Read every value below as a machine-learned estimate of what the stated method would give, not as a calculation or measurement. Some random noise has been added.

Based on ML-r2SCAN+rVV10, the work of adhesion (energy per area to part the interface into relaxed surfaces, leaving the impurity where the energy is lower) for the Tl(0001)/Li2SiO3(100) (lithium metasilicate structure) interface with 3.0 B atoms per square nanometre (remark: this method failed a lab check: a work of adhesion's change between two substrates) is estimated at 0.4 J/m².
ML-HSE06 puts the interstitial-to-cluster binding energy for interstitial Fe bound to the Sn2V complex in germanium (remark: all defects neutral) at 2.8 eV.
We consider a defect pair in zinc-blende ZnSe with the Au_i defect next to Sn on the Zn sublattice, for which the ML-HSE06 association energy (energy released on pairing, with all species neutral) is about 2.00 eV.
Checked the ML-r2SCAN segregation energy (dopant energy at the best interface site minus that inside the semiconductor) for interstitial Au at the boundary between Si(001) and a film of Rh (remark: an idealized interface) and got -2.5 eV.
As for a single Hf interstitial with a single Cu interstitial as its nearest neighbour in ZnSe, the binding energy (drop in energy from two distant neutral defects to one neutral pair) with ML-HSE06 comes out at 0.86 eV.
Using ML-r2SCAN+rVV10, we find that the relaxed work of separation for Cu3Au(111) on rock salt-type MgO(001) with 3.0e14 O atoms per square centimetre between them (remark: this method failed a lab check: a work of adhesion's change between two substrates) is 1.1 J/m².
